Estimates for ideal, clean interfaces

Calculations on TaIr3(100) (Pm-3m) on top of CsPbCl3(110) (Pm-3m) with ML-r²SCAN+rVV10 (remark: this method failed a lab check: work of separation) yield a work of separation of 1.04 J/m².